Predictions of a model fitted to DFT for possibly hypothetical materials (not calculations)

Calculations on amorphous As43Te57 with an ML model of a learned potential yield a density of 5.42 g/cm³.

With an ML model of a learned potential, we obtain for amorphous Sb69Y18Ta13 oxide a density of 4.97 g/cm³.

With an ML model of a learned potential, we obtain for amorphous Ge47Ga9S44 a density of 3.79 g/cm³.

Calculations on a-GeAsSbTe (atomic ratio Ge:As:Sb:Te = 30:15:13:42) with an ML model of a learned potential yield a density of 5.45 g/cm³.

With an ML model of a learned potential, we obtain for a-SiAsSe (atomic ratio Si:As:Se = 5:30:65) a density of 4.05 g/cm³.

Calculations on a-Ta–Si–Mg–O (13.9 at.% Ta, 13.2 at.% Si, 5.9 at.% Mg and 67 at.% O) with an ML model of a learned potential yield a density of 4.70 g/cm³.

With an ML model of a learned potential, we obtain for amorphous Mg36Al34La19Si11 oxide a density of 3.75 g/cm³.

Calculations on amorphous Si69Y24Ti7 oxynitride with 33% N with an ML model of a learned potential yield a density of 3.37 g/cm³.

Calculations on a-AsTeSe (atomic ratio As:Te:Se = 23:56:21) with an ML model of a learned potential yield a density of 5.24 g/cm³.

With an ML model of a learned potential, we obtain for a-Si–Sc–Mg–Y–O–N (20 at.% Si, 11.4 at.% Sc, 5.3 at.% Mg, 4.1 at.% Y, 40.9 at.% O and 18.4 at.% N) a density of 3.34 g/cm³.

Calculations on amorphous Ge23Se8Ga31Te38 with an ML model of a learned potential yield a density of 5.04 g/cm³.

Calculations on a-Si–Mg–O (29.3 at.% Si, 6 at.% Mg and 64.7 at.% O) with an ML model of a learned potential yield a density of 2.27 g/cm³.

With an ML model of a learned potential, we obtain for a-Si–Sr–Al–O (16.6 at.% Si, 14.7 at.% Sr, 8.3 at.% Al and 60.4 at.% O) a density of 3.31 g/cm³.

Calculations on amorphous Ga50Y41Al9 oxynitride with 27% N with an ML model of a learned potential yield a density of 4.66 g/cm³.

With an ML model of a learned potential, we obtain for amorphous Si79La21 oxynitride with 19% N a density of 3.38 g/cm³.

Calculations on a-GeAsSbSeS (atomic ratio Ge:As:Sb:Se:S = 5:25:16:17:37) with an ML model of a learned potential yield a density of 3.86 g/cm³.

Calculations on amorphous La57Si43 oxynitride with 28% N with an ML model of a learned potential yield a density of 5.08 g/cm³.

Calculations on amorphous Ga16Se7Te77 with an ML model of a learned potential yield a density of 5.48 g/cm³.

With an ML model of a learned potential, we obtain for a-SiAsTeS (atomic ratio Si:As:Te:S = 33:11:29:27) a density of 3.18 g/cm³.

With an ML model of a learned potential, we obtain for amorphous La72Si17Sc6Al5 oxide a density of 5.43 g/cm³.

With an ML model of a learned potential, we obtain for a-Si–Ta–O–N (24.1 at.% Si, 8.9 at.% Ta, 59.6 at.% O and 7.4 at.% N) a density of 3.66 g/cm³.

With an ML model of a learned potential, we obtain for a-Si–La–Ta–O–N (21.3 at.% Si, 11.8 at.% La, 5 at.% Ta, 40.2 at.% O and 21.7 at.% N) a density of 4.87 g/cm³.

Calculations on a-Ta–Y–Sc–O (15 at.% Ta, 11.9 at.% Y, 7.1 at.% Sc and 66 at.% O) with an ML model of a learned potential yield a density of 6.09 g/cm³.

Calculations on amorphous As12Te88 with an ML model of a learned potential yield a density of 5.78 g/cm³.